{"compound": "BaCa4GaCu", "space_group": "No. 217", "method": "ML-r²SCAN", "resistivity times mean free path [×10⁻¹⁶ Ω m²]": 40.9}
{"compound": "YZr2Zn", "space_group": "No. 71", "method": "ML-r²SCAN", "resistivity times mean free path [×10⁻¹⁶ Ω m²]": 17.1}
{"compound": "Y5S4Ir", "space_group": "No. 123", "method": "ML-r²SCAN", "resistivity times mean free path [×10⁻¹⁶ Ω m²]": 17.8}
{"compound": "BaMg9Au3", "space_group": "No. 12", "method": "ML-r²SCAN", "resistivity times mean free path [×10⁻¹⁶ Ω m²]": 17.1}
{"compound": "SrPPd2Zn2", "space_group": "P-3m1", "method": "ML-r²SCAN", "resistivity times mean free path [×10⁻¹⁶ Ω m²]": 17.0}
{"compound": "NbNi3", "space_group": "P63/mmc", "method": "ML-r²SCAN", "resistivity times mean free path [×10⁻¹⁶ Ω m²]": 15.7}
{"compound": "Pt2Au2Zn", "space_group": "No. 12", "method": "ML-r²SCAN", "resistivity times mean free path [×10⁻¹⁶ Ω m²]": 10.6}
{"compound": "Ba3Th3Po3Pt2", "space_group": "No. 225", "method": "ML-r²SCAN+rVV10", "resistivity times mean free path [×10⁻¹⁶ Ω m²]": 36.2}
{"compound": "Fe2CoNi2Pt", "space_group": "No. 38", "method": "ML-r²SCAN", "resistivity times mean free path [×10⁻¹⁶ Ω m²]": 11.0}
{"compound": "Ra2FeInO6", "space_group": "No. 123", "method": "ML-r²SCAN+U", "resistivity times mean free path [×10⁻¹⁶ Ω m²]": 32.3}
{"compound": "Pd5TlTe", "space_group": "No. 123", "method": "ML-r²SCAN", "resistivity times mean free path [×10⁻¹⁶ Ω m²]": 17.8}
{"compound": "SrMg2Ir2B", "space_group": "No. 123", "method": "ML-r²SCAN", "resistivity times mean free path [×10⁻¹⁶ Ω m²]": 19.1}